Estimates for ideal, clean interfaces

Formula & Method & Remark & Work of separation W$_{sep}$ [J/m^2] \\
\hline
Ca$_{4}$Sb$_{2}$O (001)/RbLuS$_{2}$ (0001) junction & ML-predicted r²SCAN+rVV10 & - & 0.22 \\
LaS (100)/Ti$_{3}$SiC$_{2}$ (0001) junction & ML-predicted r²SCAN+rVV10 & - & 2.04 \\
Ta$_{2}$Te$_{3}$ (20$\bar{1}$)/MgS (100) junction & ML-predicted r²SCAN+rVV10 & this method failed a lab check: work of separation & 0.27 \\
BeAl$_{2}$O$_{4}$ (100)/AlInN$_{2}$ (010) [wurtzite (10-10)] junction & ML-predicted r²SCAN+rVV10 & - & 2.84 \\
Cs (100)/Ti$_{2}$AlC (0001) junction & ML-predicted r²SCAN+rVV10 & - & 0.55 \\
PdTe (10$\bar{1}$0)/TaB (010) junction & ML-predicted r²SCAN+rVV10 & - & 3.46 \\
KCl (100)/Li$_{3}$P (10$\bar{1}$0) junction & ML-predicted r²SCAN+rVV10 & - & 0.29 \\
TiH$_{2}$ (112)/BiAlO$_{3}$ (11$\bar{2}$0) junction & ML-predicted r²SCAN+rVV10 & this method failed a lab check: work of separation & 2.26 \\
Pnma PtGe(001) on Pm-3m SrTiO3(100) & ML-predicted r²SCAN+rVV10 & this method failed a lab check: work of separation & 1.19 \\
CoPt (101)/KCl (100) junction & ML-predicted r²SCAN+rVV10 & this method failed a lab check: work of separation & 0.43 \\
MnPt (110)/In (101) junction & ML-predicted r²SCAN+rVV10 & - & 2.33 \\
CoGa$_{3}$ (001)/TbNiSb (110) junction & ML-predicted r²SCAN+rVV10 & this method failed a lab check: work of separation & 2.28 \\